ML-r²SCAN+rVV10 gives the Nd4P2Se3(101) surface (C2/c) (from the bulk band edges) (remark: 4f levels left out) an ionization energy of 4.68 eV.

ML-r²SCAN+rVV10 with HSE06 band edges predicts that P21/c Pb2O3(100) on R-3m RbNdS2(10-14) (remark: 4f levels left out) has a valence offset (film less substrate) of -0.60 eV.

ML-LDA gives the Mo3In(210) surface (Pm-3n) a work function of 4.62 eV.

ML-r²SCAN with HSE06 band edges gives ZrCr2 on GaSb(110) (remark: this method failed a lab check) an electron barrier of 0.29 eV.

ML-r²SCAN gives paired P-on-Ge and Ge-on-P antisites in Nb5Ge3P (P63/mcm) (charge: 0) an energy to exchange two nearby atoms of 0.72 eV.

ML-r²SCAN gives Y5AuZn2 (I4/mcm) a plasma frequency of 1.98 eV.

ML-r²SCAN gives a dilute Cr solute in Fe (Im-3m) a heat of solution from its element of 0.10 eV.

ML-r²SCAN+rVV10 gives the TlCoHfS3(010) surface (P21/m) (from the bulk band edges) an ionization energy of 4.35 eV.

ML-r²SCAN+rVV10 gives RuAl(110) on MoN-ended MoN(11−20) (δ-MoN structure) (remark: this method failed a lab check) a work of separation of 3.83 J/m².

ML-r²SCAN predicts that Al2ZrNi3Sn3 (P-6m2) has a predicted band gap of 0.00 eV.

ML-r²SCAN with hybrid band edges gives the Be0.9Ti0.1O1.1/Si3Ge interface (remark: a learned potential made the glass; this method failed a lab check) an electron barrier of 1.90 eV.

ML-r²SCAN+rVV10 predicts that amorphous (Nb2O5)0.606(Lu2O3)0.317(TiO2)0.077 (remark: a learned potential made the glass) has a formation energy of -3.15 eV/atom.

ML-r²SCAN+U predicts that the (010) surface of Li8Ti4NbGe4O20 (Cm) has a surface energy of 0.90 J/m².

ML-r²SCAN+rVV10 gives C4H4N6O7 (P1) an electron effective mass of 10.2 electron masses.

ML-r²SCAN+rVV10 predicts that monolayer arsenene on Ni(111) has a unrelaxed work of separation of 1.70 J/m².

an ML model of a dielectric-dependent hybrid+SOC predicts that β-Al0.75Ga1.25O3/β-AlGaO3 on β-Al0.5Ga1.5O3(010) (remark: this method failed a lab check) has an electron barrier from the first layer into the second of 0.32 eV.